Estimates for ideal, clean interfaces

{"compound": "Pm-3m PdCu3(100) on Fm-3m Rb2SnCl6(111)", "method": "ML-predicted r²SCAN+rVV10", "remark": "this method failed a lab check: work of separation", "work of separation [J/m²]": 1.04}
{"compound": "Ni3B(011)/Ca3BN3(110)", "method": "ML-predicted r²SCAN+rVV10", "remark": "this method failed a lab check: work of separation", "work of separation [J/m²]": 2.47}
{"compound": "CdZnTe2(100) [zincblende (110)]/cubic PbTiO3(110)", "method": "ML-predicted r²SCAN+rVV10", "work of separation [J/m²]": 0.56}
{"compound": "Fd-3m Si(111) on Fm-3m HgF2(111)", "method": "ML-predicted r²SCAN+rVV10", "work of separation [J/m²]": 2.87}
{"compound": "Nb(110) on Sb2O3(100) (valentinite structure)", "method": "ML-predicted r²SCAN+rVV10", "remark": "this method failed a lab check: a work of adhesion's change between two substrates", "work of separation [J/m²]": 0.81}
{"compound": "HfN(100)/K2PdCl4(001)", "method": "ML-predicted r²SCAN+rVV10", "remark": "this method failed a lab check: work of separation", "work of separation [J/m²]": 1.43}
{"compound": "Au(110)/Cr2AlC(10-10)", "method": "ML-predicted r²SCAN+rVV10", "work of separation [J/m²]": 2.17}
{"compound": "HoTl(110)/Zr2Ni(101)", "method": "ML-predicted r²SCAN+rVV10", "work of separation [J/m²]": 2.72}
{"compound": "RuAl(111)/rhombohedral Ga2O3(0001)", "method": "ML-predicted r²SCAN+rVV10", "remark": "this method failed a lab check: work of separation", "work of separation [J/m²]": 2.41}
{"compound": "P21/c PrCuS2(001) on R-3m AgScO2(11-20)", "method": "ML-predicted r²SCAN+rVV10", "work of separation [J/m²]": 0.84}
{"compound": "Os(0001) on a Sb2O3(100) (valentinite type) substrate", "method": "ML-predicted r²SCAN+rVV10", "remark": "this method failed a lab check: a work of adhesion's change between two substrates", "work of separation [J/m²]": 0.77}
{"compound": "NiGe(011)/YZn(110)", "method": "ML-predicted r²SCAN+rVV10", "work of separation [J/m²]": 2.82}